Approximate values from a learned model for possibly hypothetical materials (not first-principles results).

yttrium oxytelluride (I4/mmm)
functional: ML-r²SCAN shifted to the HSE06 gap
birefringence Δn at long wavelengths: 0.27

CaBe8N6 (Pmmn)
functional: ML-r²SCAN shifted to the HSE06 gap
birefringence Δn at long wavelengths: 0.05

SrMg2P2 (P-3m1)
functional: ML-r²SCAN+rVV10 shifted to the HSE06 gap
birefringence Δn at long wavelengths: 0.03

Zn16GeSi7O32 (Cm)
functional: ML-r²SCAN shifted to the HSE06 gap
birefringence Δn at long wavelengths: 0.016

O6H16I2N2Pt (C2/c)
functional: ML-r²SCAN+rVV10 shifted to the HSE06 gap
birefringence Δn at long wavelengths: 0.15

YbMn4F17 (P21)
functional: ML-r²SCAN+U shifted to the HSE06 gap
birefringence Δn at long wavelengths: 0.05

C12H18Au2NiN6 (P21)
functional: ML-r²SCAN+rVV10 shifted to the HSE06 gap
birefringence Δn at long wavelengths: 0.10

CsBiSF2 (Cmcm)
functional: ML-r²SCAN shifted to the HSE06 gap + SOC
birefringence Δn at long wavelengths: 0.3

Tl2CeYSe4 (P2/m)
functional: ML-r²SCAN+rVV10 shifted to the HSE06 gap
birefringence Δn at long wavelengths: 0.04

Ca2WO5 (C2)
functional: ML-r²SCAN shifted to the HSE06 gap
birefringence Δn at long wavelengths: 0.08

VGa3Re4N4O24 (Cmce)
functional: ML-r²SCAN+rVV10 shifted to the HSE06 gap
birefringence Δn at long wavelengths: 0.12

Sr7Mn4O12 (P21/c)
functional: ML-r²SCAN+U shifted to the HSE06 gap
birefringence Δn at long wavelengths: 0.08

Ca3Sr4O7 (Immm)
functional: ML-r²SCAN shifted to the HSE06 gap
birefringence Δn at long wavelengths: 0.003

SrCo(PO4)F (P212121)
functional: ML-r²SCAN+U shifted to the HSE06 gap
birefringence Δn at long wavelengths: 0.011

RbRu(NH3)6(IO4)2I2 (R-3)
functional: ML-r²SCAN+rVV10 shifted to the HSE06 gap
birefringence Δn at long wavelengths: 0.03

CsKNaAlH2F4 (I-4m2)
functional: ML-r²SCAN+rVV10 shifted to the HSE06 gap
birefringence Δn at long wavelengths: 0.013

Re3HSe4 (P-1)
functional: ML-r²SCAN+rVV10 shifted to the HSE06 gap
birefringence Δn at long wavelengths: 0.25

Mg2ZnMo3F18 (P-1)
functional: ML-r²SCAN+U shifted to the HSE06 gap
birefringence Δn at long wavelengths: 0.04

LiBiAs2O7 (C2)
functional: ML-r²SCAN+U shifted to the HSE06 gap
birefringence Δn at long wavelengths: 0.05

SrV3(S2O7)2 (P21/c)
functional: ML-r²SCAN+U shifted to the HSE06 gap
birefringence Δn at long wavelengths: 0.05

Al2AsN (P212121)
functional: ML-r²SCAN+rVV10 shifted to the HSE06 gap
birefringence Δn at long wavelengths: 0.06

NaCrP2S7 (C2)
functional: ML-r²SCAN shifted to the HSE06 gap
birefringence Δn at long wavelengths: 0.19

Rb2ScBiTe4 (P2/m)
functional: ML-r²SCAN shifted to the HSE06 gap + SOC
birefringence Δn at long wavelengths: 0.6

Ca2RhF8 (C2/m)
functional: ML-r²SCAN shifted to the HSE06 gap
birefringence Δn at long wavelengths: 0.12

SrZn(SO4)2 (R-3)
functional: ML-r²SCAN shifted to the HSE06 gap
birefringence Δn at long wavelengths: 0.013

AlH2P3O10 (P21/c)
functional: ML-r²SCAN+U shifted to the HSE06 gap
birefringence Δn at long wavelengths: 0.03

LiLa2AgTe4 (P-4)
functional: ML-r²SCAN+rVV10 shifted to the HSE06 gap
birefringence Δn at long wavelengths: 0.04

C24H20NCs (I-42m)
functional: ML-r²SCAN+rVV10 shifted to the HSE06 gap
birefringence Δn at long wavelengths: 0.09

BiIn2GaS6 (C2/c)
functional: ML-r²SCAN shifted to the HSE06 gap + SOC
birefringence Δn at long wavelengths: 0.16

RbSnSbBr6 (P312)
functional: ML-r²SCAN+rVV10 shifted to the HSE06 gap
birefringence Δn at long wavelengths: 0.027

Ni3Mn3(AsO4)4 (C2)
functional: ML-r²SCAN+U shifted to the HSE06 gap
birefringence Δn at long wavelengths: 0.04

BaIn2Te4 (I422)
functional: ML-r²SCAN+rVV10 shifted to the HSE06 gap
birefringence Δn at long wavelengths: 0.3